1. ScPt3(111) [Pm-3m]/InGa3N4(010) [Cm] [wurtzite (11-20)] junction: ML-r²SCAN+rVV10 (remark: this method failed a lab check) work of separation 2.53 J/m²
2. Ba3As2O8(01-12) [R-3m]/AlGa3N4(010) [Cm] [wurtzite (11-20)] junction: ML-r²SCAN+rVV10 (remark: this method failed a lab check) work of separation 1.09 J/m²
3. Ba2BiSbO6(01-12) [R-3]/AlAs(110) [F-43m] junction: ML-r²SCAN+rVV10 (remark: this method failed a lab check) work of separation 1.08 J/m²
4. KCl(100) [Fm-3m]/Ca3SnO(100) [Pm-3m] junction: ML-r²SCAN+rVV10 (remark: this method failed a lab check) work of separation 0.45 J/m²
5. ScS(100) [Fm-3m]/TiSi2(010) [Cmcm] junction: ML-r²SCAN+rVV10 (remark: this method failed a lab check) work of separation 1.89 J/m²
6. I4/m Hf5Te4(110) on I-42d CuInTe2(110): ML-r²SCAN+rVV10 (remark: this method failed a lab check) work of separation 0.65 J/m²
7. SrO2(001) [I4/mmm]/Ta(110) [Im-3m] junction: ML-r²SCAN+rVV10 (remark: this method failed a lab check) work of separation 6.28 J/m²
8. P-3m1 TiSe2(0001) on F-43m InP(110): ML-r²SCAN+rVV10 (remark: this method failed a lab check) work of separation 0.27 J/m²
9. BeO(10-10) [P63mc]/Y6WO12(10-11) [R-3] junction: ML-r²SCAN+rVV10 (remark: this method failed a lab check) work of separation 1.53 J/m²
10. BaF2(111) [Fm-3m]/SrCO3(101) [Pnma] junction: ML-r²SCAN+rVV10 (remark: this method failed a lab check) work of separation 0.59 J/m²
11. Sr2Sn(001) [Pnma]/TeO3(10-11) [R-3c] junction: ML-r²SCAN+rVV10 (remark: this method failed a lab check) work of separation 4.29 J/m²
12. TiSb2(112) [I4/mcm]/Fe2B(001) [I4/mcm] junction: ML-r²SCAN+rVV10 (remark: this method failed a lab check) work of separation 2.70 J/m²
13. SiS2(010) [Ibam]/Sb2AsS2(20-1) [C2/m] junction: ML-r²SCAN+rVV10 (remark: this method failed a lab check) work of separation 0.22 J/m²
14. YNi2(100) [Fd-3m]/ZnSnAs2(100) [I-42d] junction: ML-r²SCAN+rVV10 (remark: this method failed a lab check) work of separation 2.73 J/m²
15. Sr2Ge(001) [Pnma]/SrZnF4(112) [I41/a] junction: ML-r²SCAN+rVV10 (remark: this method failed a lab check) work of separation 1.44 J/m²
16. Al(110) [Fm-3m]/PbZrO3(011) [Pbam] junction: ML-r²SCAN+rVV10 (remark: this method failed a lab check) work of separation 1.28 J/m²
17. Fm-3m Pd(110) on I-42d CuGaS2(101): ML-r²SCAN+rVV10 (remark: this method failed a lab check) work of separation 2.01 J/m²
18. I4/mmm In(101) on R-3m Ba3V2O8(0001): ML-r²SCAN+rVV10 (remark: this method failed a lab check) work of separation 0.39 J/m²
19. PbTi3O7(100) [P21/m]/MgF2(100) [P42/mnm] junction, coincidence cell 4: ML-r²SCAN+rVV10 (remark: this method failed a lab check) work of separation 0.45 J/m²
20. P4/nmm ThOSe(001) on Pn-3m SiC2N4(100): ML-r²SCAN+rVV10 (remark: this method failed a lab check) work of separation 0.73 J/m²
21. Sn(110) [I41/amd]/C(111) [Fd-3m] junction: ML-r²SCAN+rVV10 (remark: this method failed a lab check) work of separation 3.61 J/m²
22. Pm-3m YPd3(110) on Fm-3m Li3Sb(111), fit 2: ML-r²SCAN+rVV10 (remark: this method failed a lab check) work of separation 2.05 J/m²
23. CuAlO2(10-10) [P63/mmc]/Ba2ZrO4(001) [I4/mmm] junction: ML-r²SCAN+rVV10 (remark: this method failed a lab check) work of separation 0.61 J/m²
24. P63/mmc Ti(10-11) on F-43m AlAs(110): ML-r²SCAN+rVV10 (remark: this method failed a lab check) work of separation 2.63 J/m²
25. SrZn2As2(10-11) [P-3m1]/NiSi(011) [Pnma] junction: ML-r²SCAN+rVV10 (remark: this method failed a lab check) work of separation 1.32 J/m²
26. NbTe2(20-1) [C2/m]/CsAu(110) [Pm-3m] junction: ML-r²SCAN+rVV10 (remark: this method failed a lab check) work of separation 0.44 J/m²
27. NiSb(10-11) [P63/mmc]/SiO2(10-10) [P3221] junction: ML-r²SCAN+rVV10 (remark: this method failed a lab check) work of separation 1.91 J/m²
28. Fm-3m ScAs(100) on C2/c ZrMo2O8(20-1): ML-r²SCAN+rVV10 (remark: this method failed a lab check) work of separation 0.87 J/m²
29. Ru2B3(10-11) [P63/mmc]/Cu(111) [Fm-3m] junction, coincidence cell 3: ML-r²SCAN+rVV10 (remark: this method failed a lab check) work of separation 3.55 J/m²
30. TaP(001) [I41md]/NaBr(100) [Fm-3m] junction: ML-r²SCAN+rVV10 (remark: this method failed a lab check) work of separation 0.71 J/m²
31. Im-3m Na(100) on I4/mcm Co2B(211): ML-r²SCAN+rVV10 (remark: this method failed a lab check) work of separation 1.51 J/m²
32. SrS(100) [Fm-3m]/Ta(110) [Im-3m] junction: ML-r²SCAN+rVV10 (remark: this method failed a lab check) work of separation 1.37 J/m²